Surrogate-model predictions

With ML-estimated r2SCAN+rVV10, we obtain for a cubic TmIn3(110)/orthorhombic GdScO3(100) junction (remark: this method failed a lab check: work of separation) an interface separation energy of 1.48 J m⁻².

With ML-estimated r2SCAN+rVV10, we obtain for a TaN(11-20) [P-6m2]/rhombohedral As(0001) junction an interface separation energy of 1.99 J m⁻².

With ML-estimated r2SCAN+rVV10, we obtain for a tetragonal Ta2Ni(110)/hexagonal MgTe(10-10) junction (remark: this method failed a lab check: work of separation) an interface separation energy of 2.29 J m⁻².

Calculations on a hexagonal Zr5Si3(10-10)/tetragonal CuGaSe2(110) junction with ML-estimated r2SCAN+rVV10 (remark: this method failed a lab check: work of separation) yield an interface separation energy of 2.52 J m⁻².

With ML-estimated r2SCAN+rVV10, we obtain for P4/mmm FePd(101) on Cmcm CaSO4(001) (remark: this method failed a lab check: work of separation) an interface separation energy of 0.58 J m⁻².

With ML-estimated r2SCAN+rVV10, we obtain for an orthorhombic Ir2Si(001)/tetragonal CuAlS2(101) junction (remark: this method failed a lab check: work of separation) an interface separation energy of 1.64 J m⁻².

With ML-estimated r2SCAN+rVV10, we obtain for a trigonal MgBe2N2(10-11)/trigonal CaCd2As2(10-11) junction an interface separation energy of 0.4 J m⁻².

With ML-estimated r2SCAN+rVV10, we obtain for a cubic Co2MnGe(110)/rhombohedral LaCuO2(11-20) junction (remark: this method failed a lab check: work of separation) an interface separation energy of 1.38 J m⁻².

Calculations on a cubic NaCl(100)/trigonal SrMg2Sb2(0001) junction with ML-estimated r2SCAN+rVV10 yield an interface separation energy of 0.48 J m⁻².

Calculations on I4/mcm W2B(211) on R3m NiS(11-20) with ML-estimated r2SCAN+rVV10 yield an interface separation energy of 3.26 J m⁻².

Calculations on Au(001) in contact with ZnGa2O4(001) with ML-estimated r2SCAN+rVV10 (remark: this method failed a lab check: a work of adhesion's change between two substrates) yield a work of interfacial separation per unit area of 1.08 J m⁻².

Calculations on Fddd TiSi2(010) on R-3c Al2O3(0001) with ML-estimated r2SCAN+rVV10 (remark: this method failed a lab check: work of separation) yield an interface separation energy of 1.19 J m⁻².

Calculations on P42/nmc HfO2(100) on P3121 Se(10-10) with ML-estimated r2SCAN+rVV10 yield an interface separation energy of 0.44 J m⁻².

With ML-estimated r2SCAN+rVV10, we obtain for Fm-3m VN(100) on Fm-3m HoAs(100) an interface separation energy of 1.38 J m⁻².

With ML-estimated r2SCAN+rVV10, we obtain for a hexagonal Hf(10-11)/cubic Co2FeSi(110) junction an interface separation energy of 4.26 J m⁻².

With ML-estimated r2SCAN+rVV10, we obtain for a rhombohedral NaLuS2(10-14)/tetragonal InGaP2(112) [zincblende (110)] junction an interface separation energy of 0.64 J m⁻².

With ML-estimated r2SCAN+rVV10, we obtain for an orthorhombic Cu2SnTe3(010)/rhombohedral KSmS2(10-14) junction (remark: this method failed a lab check: work of separation) an interface separation energy of 0.38 J m⁻².

With ML-estimated r2SCAN+rVV10, we obtain for P6/mmm YB2(11-20) on Pna21 CdP2(100) (remark: this method failed a lab check: work of separation) an interface separation energy of 1.54 J m⁻².

With ML-estimated r2SCAN+rVV10, we obtain for an orthorhombic V2C(110)/hexagonal Hf2S(0001) junction an interface separation energy of 4.22 J m⁻².

With ML-estimated r2SCAN+rVV10, we obtain for a cubic K(100)/monoclinic Ta2Te3(20-1) junction an interface separation energy of 0.8 J m⁻².

Calculations on a hexagonal Hf(0001)/cubic SrTiO3(110) junction with ML-estimated r2SCAN+rVV10 (remark: this method failed a lab check: work of separation) yield an interface separation energy of 2.88 J m⁻².

Calculations on P3121 B2O3(01-11) on P63/mmc BN(0001) with ML-estimated r2SCAN+rVV10 yield an interface separation energy of 0.3 J m⁻².

With ML-estimated r2SCAN+rVV10, we obtain for a hexagonal BaAg5(0001)/rhombohedral NaBiO3(0001) junction (remark: this method failed a lab check: work of separation) an interface separation energy of 2.24 J m⁻².

Calculations on a rhombohedral Bi4Se3(0001)/tetragonal TbVO4(100) junction with ML-estimated r2SCAN+rVV10 (remark: this method failed a lab check: work of separation) yield an interface separation energy of 0.37 J m⁻².

With ML-estimated r2SCAN+rVV10, we obtain for a cubic Cs(110)/hexagonal Na3P(10-10) junction (remark: this method failed a lab check: work of separation) an interface separation energy of 0.18 J m⁻².

Calculations on a cubic Li(100)/orthorhombic CoAsS(100) junction with ML-estimated r2SCAN+rVV10 (remark: this method failed a lab check: work of separation) yield an interface separation energy of 1.92 J m⁻².

Calculations on Fd-3m ZrMo2(111) on Pm-3m HfIr3(111) with ML-estimated r2SCAN+rVV10 yield an interface separation energy of 5.84 J m⁻².

Calculations on Im-3m K(110) on R-3c Ga2O3(01-12) with ML-estimated r2SCAN+rVV10 (remark: this method failed a lab check: work of separation) yield an interface separation energy of 0.94 J m⁻².

With ML-estimated r2SCAN+rVV10, we obtain for La(111) in contact with β-gallia-structured Al2O3(100) (remark: this method failed a lab check: a work of adhesion's change between two substrates) a work of interfacial separation per unit area of 0.66 J m⁻².

With ML-estimated r2SCAN+rVV10, we obtain for Pm-3n Mo3Ge(111) on Fm-3m Co2FeAl(111) an interface separation energy of 5.33 J m⁻².

Calculations on a tetragonal Pt2Si(100)/orthorhombic Cu3Al(100) junction with ML-estimated r2SCAN+rVV10 yield an interface separation energy of 3.05 J m⁻².

With ML-estimated r2SCAN+rVV10, we obtain for a hexagonal Ti2GaC(0001)/monoclinic Ta2O5(110) junction (remark: this method failed a lab check: work of separation) an interface separation energy of 2.93 J m⁻².